ML estimates for real and hypothetical materials (not simulated directly).

We ran ML-r²SCAN on YCo2Al5 (space group Immm) and found that its elastic constant C$_{12}$ is 80 GPa.
When AgMnF5 (space group C2/c) is calculated with ML-r²SCAN+U, the predicted E$_{g}$^dir is 0.39 eV.
We ran ML-r²SCAN on hexagonal ScGa (space group P-6, hexagonal) and found that its elastic modulus is 126 GPa.
When the (111) surface plane of cubic calcium indate (CaIn$_{2}$O$_{4}$) (space group Fd-3m, cubic) (from the bulk band edges) is calculated with ML-HSE, the electron affinity is 1.03 eV.
When trigonal HgPSe$_{2}$F (space group P-3c1, trigonal) is calculated with ML-r²SCAN+rVV10 shifted to the HSE06 gap, the predicted energy difference ΔE (absorption onset minus band gap) is 0.373 eV.
When rhombohedral ordered MgTe$_{0.5}$S$_{0.5}$ (space group R3m, rhombohedral) is calculated with ML-r²SCAN+rVV10, the electron mass m* in the basal (ab) plane is 0.281 m₀.
When Ca3AlAs3 (space group Cmcm) is calculated with ML-r²SCAN, the m$_{e}$*[001] is 0.57 m₀.
We ran ML-r²SCAN on orthorhombic LaCa$_{4}$Pd (space group Immm, orthorhombic) and found that its hyperbolic spectral bandwidth Δ(ħω) is 0.000 eV.